A fitted model's guesses for real and hypothetical materials

[ML-r2SCAN] Ta5Si3 on BeTe(001): γ_int = 1.66 J/m2
[ML-r2SCAN] InAlAs2(001) covered by RhAs: γ_int = 0.77 J/m2
[ML-r2SCAN] YGa2 on InGaAs2(110): γ_int = 0.30 J/m2
[ML-r2SCAN] AlGaSb2(001) covered by W2B: γ_int = 1.82 J/m2